Estimates, from a fitted model

# ML-estimated band gap [electron volts]; ML-estimated Debye temperature [K]
SnO1.81Se0.19 is 2.75 434
AlZnSbTe is 1.95 251
CdIn2S5Zn is 2.66 241
Cs2GeSe4 is 2.07 130
AsErS3 [Pnma, #62] is 1.88 249
Cd0.06Ga0.94Sb0.8Te0.2 is 0.83 248
Be2.82Zn0.18As2 is 1.35 453
AlIn2P3 is 2.17 350
SeSn2Te is 0.42 181
BaGeRb2Se4 is 2.72 162
As3CdLiSe6 is 1.64 192
Sr2YTa0.85Nb0.15O6 is 4.34 453
HoLuO3 is 5.91 397
Mg0.3Ca0.7WO4 is 4.39 359
HgTeBr0.94H0.06 is 1.94 116
As3Cu is 0.85 288
AuNaTe5 is 0.58 143
Ag4Bi6Cl4GeO11 is 2.65 198
Ga2GeSe6Si is 2.13 211
Ag0.93Cr5Mo0.07S8 is 1.10 321
BaCa3Te4 [P4/mmm, #123] is 3.30 215
C2FeO6Ta is 2.60 426
C4CdHgN4O4 [I-4, #82] is 3.99 206
CK2S3 is 3.56 205